{"formula": "PaNa₃O₄", "sg": "Fmmm", "xc": "ML-r2SCAN", "effective mass (holes) [m0]": 2.55}
{"formula": "CrLi₄F₇", "sg": "F4̄3m", "xc": "ML-r²SCAN+U", "effective mass (holes) [m0]": 23.1}
{"formula": "ZnGa2SiAs4", "sg": "I-42m", "xc": "ML-r²SCAN, without spin-orbit coupling, averaged at 300 K, over all directions", "average hole effective mass [m0]": 0.39}
{"formula": "Nd₂SrO₄", "sg": "Pbcn", "xc": "ML-r2SCAN", "effective mass (holes) [m0]": 3.8}